Output of a DFT surrogate for known or invented materials (not calculations).

formula; symmetry; method; direct absorption at 589 nm [per μm]
C2H6ClCuTe; P21/c; ML-r²SCAN+rVV10 shifted to the HSE06 gap; 0